Estimated by a model fitted to DFT

monoclinic PbTi3O7(001) deposited on rhombohedral AgInO2(11-20) by ML-r2SCAN+rVV10 -> separation work 1 J m⁻²
tetragonal CuAl2(211) deposited on tetragonal SnO2(101) by ML-r2SCAN+rVV10 (remark: this method failed a lab check: work of separation) -> separation work 2.9 J m⁻²
monoclinic TaSe3(10-2) deposited on cubic MgPd(100) by ML-r2SCAN+rVV10 -> separation work 1.6 J m⁻²
F-43m InP(110) on P3121 BaZnO2(01-12) by ML-r2SCAN+rVV10 -> separation work 1.3 J m⁻²